Estimates, from a fitted model

# ML-estimated formation enthalpy per atom [eV/atom]; ML-estimated Debye temperature [K]; ML-estimated heat conductivity [W/(cm K)]; ML-estimated Young's modulus E [GPa]
KLuO2: -3.08, 391, 0.058, 150
BiS0.4Te0.6Br: -0.48, 138, 0.0058, 29
CaPr3Si2C10: -0.28, 401, 0.17, 140
cobalt(III) selenide: -0.37, 322, 0.026, 120
Cs3N (Pmm2): -0.10, 85.1, 0.0074, 10
NdCo0.96Zn0.04O2.985: -2.59, 453, 0.041, 210
NaPt5Au (Ibam): -0.14, 240, 0.34, 170
Y3Co4: -0.22, 257, 0.032, 72
NbAl1.59Br0.41: -0.55, 405, 0.10, 170
Sr3Se4: -1.93, 226, 0.012, 56
Rb2NaCeCl6: -2.44, 194, 0.008, 25
Hf2V2C3: -0.81, 508, 0.28, 340
DyBS3: -1.44, 317, 0.018, 80
Mg2.8116Mn0.0284O4 (Fd-3m): -2.56, 762, 0.12, 210
TaPd8: -0.28, 295, 0.39, 190
Na2HgF4: -2.37, 253, 0.016, 46